Predictions of a model fitted to DFT for known or invented materials (not simulated directly)

ML-r2SCAN+rVV10 run on Re(0001)/W₂B(101) (CuAl2 type) stack (remark: this method failed a lab check) finished: contact angle θ = 48 °
ML-r2SCAN+rVV10 run on SrMg2Bi2 (P-3m1) finished: estimated direct band gap deformation potential ∂E_g,dir/∂ln V = -2.62 eV